Estimates from a network trained on simulations (not first-principles results):

Crystal & Symmetry & System & Functional & Remark & Result \\
\hline
Ba$_2$YGaS$_5$ & Cmc2$_1$, no. 36 & Ba$_{Y}$ defect & ML-r2SCAN+rVV10 with HSE06 band edges & further charges may be stable & (-1/0) acceptor level above the valence band 0.65 eV \\
a-Hf$_{0.86}$Lu$_{0.14}$O$_{1.15}$N$_{0.52}$ & - & - & ML-r2SCAN & a learned potential made the glass & zero-frequency dielectric constant 22.2 \\
K$_3$IO$_5$ & Cmcm, no. 63 & F$_{O}$ defect & ML-r2SCAN with HSE06 band edges & further charges may be stable & (0/+1) donor level above the valence band 1.85 eV \\
a-(Al$_2$O$_3$)$_{0.77}$(GeO$_2$)$_{0.23}$ & - & - & ML-r2SCAN & a learned potential made the glass & zero-frequency dielectric constant 8.8 \\
BaAl$_2$O$_4$ (10$\bar{1}$0)/AlP (111)A, fit 2 & - & - & ML-r2SCAN+rVV10 with HSE06 band edges & - & valence band offset (BaAl$_2$O$_4$ relative to AlP) -2.75 eV \\
Ti2AgAu & P4mm & (001) surface & ML-r2SCAN & - & work function Φ 4.37 eV \\
In8As7N & F-43m & In migration by the vacancy mechanism, charge: 3, path: the easiest & ML-r2SCAN+rVV10 on a learned potential's paths & - & migration barrier 1.40 eV \\
(331)-oriented K$_2$O surface & Fm$\bar{3}$m, no. 225 & from the bulk band edges & ML-HSE06 & - & ionisation energy 2.84 eV \\
CaSiGe$_2$O$_7$ & Pc, no. 7 & V$_{Ca}^{×}$ defect, Ca-rich & ML-r2SCAN & - & energy of formation 11.46 eV \\
a-La$_{0.57}$Si$_{0.43}$O$_{1.21}$N$_{0.34}$ & - & - & ML-r2SCAN with HSE06's shift & a learned potential made the glass; this method failed a lab check & estimated band gap energy by the Tauc method 4.30 eV \\
CCl$_3$F & Pbca, no. 61 & - & ML-r2SCAN+rVV10 & - & formation energy per atom -0.73 eV atom⁻¹ \\
BaZrO$_3$ (110)/rhombohedral Al$_2$O$_3$ (01$\bar{1}$2) & - & - & ML-r2SCAN+rVV10 with HSE06 band edges & - & valence band offset (BaZrO$_3$ relative to Al$_2$O$_3$) 0.25 eV \\
Rh (001)/LaInO$_3$ (010) interface & - & - & ML-r2SCAN+rVV10 with HSE06 band edges & - & electron injection barrier 2.07 eV \\
Bi$_2$Te$_3$ (0001)/SrMg$_2$As$_2$ (0001), fit 2 & - & - & ML-r2SCAN+rVV10 with HSE06 band edges & - & valence band offset (Bi$_2$Te$_3$ relative to SrMg$_2$As$_2$) -0.89 eV \\
monolayer SnS on WSi2(110) & - & - & ML-r2SCAN+rVV10 & - & unrelaxed work of adhesion 1.51 J m-2 \\
Ni12Ag6In & R-3 & (32-51) surface & ML-r2SCAN & - & surface energy per unit area 1.39 J m-2 \\
Os (0001)/anatase-structured TiO$_2$ (101) interface & - & - & ML-r2SCAN+rVV10 with HSE06 band edges & - & electron injection barrier 0.32 eV \\
AuAlS$_2$ & R$\bar{3}$m, no. 166 & - & ML-DD-RSH-CAM with spin-orbit coupling & - & estimated bandgap 2.62 eV \\
Pb$_{0.5}$Ba$_{0.5}$SnO$_3$/PbSnO$_3$, (001) orientation, at the in-plane lattice constant of Ba$_{0.5}$Sr$_{0.5}$Zr$_{0.75}$Sn$_{0.25}$O$_3$ & - & - & an ML model of a dielectric-dependent hybrid with spin–orbit coupling & this method failed a lab check & conduction band offset (PbSnO$_3$ relative to Ba$_{0.5}$Pb$_{0.5}$SnO$_3$) 0.52 eV \\
BaGe$_2$O$_3$ & C2/m, no. 12 & - & ML-r2SCAN+rVV10 & - & average electron effective mass 0.81 m_0 \\
a-SiO$_2$–TiO$_2$ (87 mol% SiO$_2$, 13 mol% TiO$_2$) & - & - & an ML model of a learned potential & - & dens. 2.26 g cm⁻³ \\
Ta(110) on In2O3(01−12) (corundum structure) & - & - & ML-r2SCAN+rVV10 with HSE06 band edges & - & electron injection barrier -0.66 eV \\
Co$_{77}$Fe$_{16}$P$_7$ amorphous alloy (at.%) & - & - & ML-r2SCAN & a learned potential made the glass; the modulus is about 15% above a fully relaxed glass's & Young's modulus (Y) 156 GPa \\
film of Zn$_3$Sn on amorphous HfO$_2$, with 7 interfacial O atoms per nm² & - & - & ML-r2SCAN & a learned potential made the glass & unrelaxed W$_{sep}$ 3.19 J m-2 \\
Ca$_3$MoN$_4$ & Pbca, no. 61 & - & ML-r2SCAN & - & lattice contribution to the thermal conductivity at 300 K (directional average, single isotope per element, r2SCAN + BTE) 3.9 W m-1 K-1 \\
CsCa(P3)3·H2O & P-1 & P vacancy & ML-DD-RSH-CAM & further charges may be stable & (0/+1) donor level above the valence band 1.51 eV \\
Pd (001)/Ca-terminated CaZrO$_3$ (010) interface & - & - & ML-r2SCAN+rVV10 with HSE06 band edges & - & electron injection barrier 2.64 eV \\
(10$\bar{1}$2)-oriented ScCrBC surface & P6$_3$mc, no. 186 & - & ML-RPBE & - & RPBE adsorption energy of H -1.04 eV \\
TaNi$_2$ (001) grown on Ca$_2$Si (100) & - & - & ML-r2SCAN+rVV10 & this method failed a lab check & interfacial work of separation 2.27 J m-2 \\
PbSe (100)/CdP$_2$ (110), fit 3 & - & - & ML-r2SCAN+rVV10 with HSE06 band edges & - & valence band offset (PbSe relative to CdP$_2$) 0.28 eV \\
KNbO$_3$/K$_{0.5}$Na$_{0.5}$Ta$_{0.5}$Nb$_{0.5}$O$_3$, (001) orientation, at the in-plane lattice constant of YScO$_3$ & - & - & an ML model of a dielectric-dependent hybrid with spin–orbit coupling & this method failed a lab check & valence band offset (KNbO$_3$ relative to K$_{0.5}$Na$_{0.5}$Ta$_{0.5}$Nb$_{0.5}$O$_3$) 0.09 eV \\
a-(SiO$_2$)$_{0.514}$(CaO)$_{0.343}$(Al$_2$O$_3$)$_{0.08}$(Na$_2$O)$_{0.063}$ & - & - & ML-r2SCAN with HSE06's shift & a learned potential made the glass; this method failed a lab check & estimated band gap energy by the Tauc method 6.18 eV \\